Estimates from a network trained on simulations for materials that may not exist (not simulated directly).

With ML-hybrid DFT (HSE06), we obtain for a H_i center in tetragonal K7BaTe3I7O35 [I4_1/a] (remark: further charges may be stable) a donor level (1+/0) above Ev of 2.6 eV.
Calculations on monoclinic La2O2(BO3) [C2/c] with ML-r2SCAN+U yield an E_f of -3.3 eV/atom.